Output of a DFT surrogate for possibly hypothetical materials

Ba₄SrWO₈ (R3̄m), neutral vacant Sr site, Sr-rich conditions; ML-r²SCAN; defect formation energy 8.0 eV
HfAlC (P6₃mc), neutral vacant Hf site, Hf-rich conditions; ML-r²SCAN; defect formation energy 4.1 eV
LiCa₇Sb₃S₃ (P2), neutral vacant S site, S-rich conditions; ML-r2SCAN+rVV10; defect formation energy 5.4 eV
BaGe(PO₄)₂ (C2/m), neutral vacant Ge site, Ge-rich conditions; ML-r²SCAN; defect formation energy 12.3 eV
CsBi2VO6 (P21/m), neutral O vacancy, O-rich; ML-r²SCAN; defect formation energy 3.4 eV
Li3SbSe3 (I422), neutral Se vacancy, Se-rich; ML-r2SCAN+rVV10; defect formation energy 2.2 eV
BaMn₃S₄ (Pma2), neutral vacant S site, S-rich conditions; ML-r2SCAN+rVV10; defect formation energy 3.7 eV
Sc3CoGa11 (P4/mmm), neutral Ga vacancy, Ga-rich; ML-r²SCAN; defect formation energy 0.5 eV
PrNiZn (P6̄2m), neutral vacant Pr site, Pr-rich conditions; ML-r²SCAN; defect formation energy 2.8 eV
Ti₂VSiMoPd (P4/nmm), neutral vacant Ti site, Ti-rich conditions; ML-r²SCAN; defect formation energy 2.9 eV
Li₃Mn₃O₈ (Pmna), neutral vacant O site, O-rich conditions; ML-r²SCAN; defect formation energy 0.7 eV
Mg₃Au₆V (P4₂/mcm), neutral vacant Mg site, Mg-rich conditions; ML-r²SCAN; defect formation energy 1.7 eV
C₂₈H₂₆N₂O₄Ti (C2), neutral vacant O site, O-rich conditions; ML-r2SCAN+rVV10; defect formation energy 3.6 eV
CaTa₂N₄ (Cmcm), neutral vacant N site, N-rich conditions; ML-r²SCAN; defect formation energy 1.8 eV
K₂Tl₆Cu₄Sn₉Se₂₄ (P2₁), neutral vacant Se site, Se-rich conditions; ML-r2SCAN+rVV10; defect formation energy 0.9 eV
IrSbS (P2₁/c), neutral vacant S site, S-rich conditions; ML-r2SCAN+rVV10; defect formation energy 3.8 eV
Ca₈SnN₂ (Immm), neutral vacant N site, N-rich conditions; ML-r²SCAN; defect formation energy 3.2 eV
SmHf₂N₃ (P3̄m1), neutral vacant N site, N-rich conditions; ML-r²SCAN; defect formation energy 3.9 eV
Rb₃AlSe₃ (Cmce), neutral vacant Al site, Al-rich conditions; ML-r2SCAN+rVV10; defect formation energy 4.7 eV
C₁₂H₁₉N₃O₅ (C2), neutral vacant O site, O-rich conditions; ML-HSE06; defect formation energy 2.9 eV
MgSb₂Se₄ (R3̄m), neutral vacant Se site, Se-rich conditions; ML-r2SCAN+rVV10; defect formation energy 2.0 eV
lead(IV) sulfide (PbS₂) (P2), neutral vacant Pb site, Pb-rich conditions; ML-r²SCAN; defect formation energy 1.8 eV
Hf₂SiO₆ (C2/c), neutral vacant O site, O-rich conditions; ML-r²SCAN; defect formation energy 6.1 eV
K₄MoO₄ (P4̄2₁c), neutral vacant O site, O-rich conditions; ML-r²SCAN; defect formation energy 5.2 eV
FeMn₂Si (Pnma), neutral vacant Mn site, Mn-rich conditions; ML-r²SCAN; defect formation energy 1.2 eV
dysprosium vanadate (DyVO₄) (P4/nbm), neutral vacant Dy site, Dy-rich conditions; ML-r²SCAN; defect formation energy 15.3 eV
Ga₂GeTe (I4̄2d), neutral vacant Te site, Te-rich conditions; ML-r2SCAN+rVV10; defect formation energy 3.4 eV
nitinol (TiNi) (Pnma), neutral vacant Ni site, Ni-rich conditions; ML-r²SCAN; defect formation energy 2.0 eV
K3TlTh2Se6 (C2/m), neutral Se vacancy, Se-rich; ML-r2SCAN+rVV10; defect formation energy 4.5 eV
SrCaEuUO₆ (P4/mmm), neutral vacant O site, O-rich conditions; ML-r²SCAN; defect formation energy 5.4 eV
Y3Mn3S8 (R-3m), neutral Y vacancy, Y-rich; ML-r2SCAN+rVV10; defect formation energy 7.4 eV
K₂SrSnO₄ (I4̄2m), neutral vacant O site, O-rich conditions; ML-r²SCAN; defect formation energy 3.6 eV